Estimated by a model fitted to DFT

| compound | case | theory | remark | result |
|---|---|---|---|---|
| β-Ga2O3 | C_Ga-Hf_Ga complex | ML-HSE06 | - | complex binding energy, C_Ga(+1) + Hf_Ga(+1) → C_Ga–Hf_Ga(+2) 0.06 eV |
| monoclinic HfO2 | In on Hf's site next to interstitial Fe | ML-predicted HSE06 | shallow levels aren't counted | ε(-1/-2) above the valence band maximum 5.49 eV |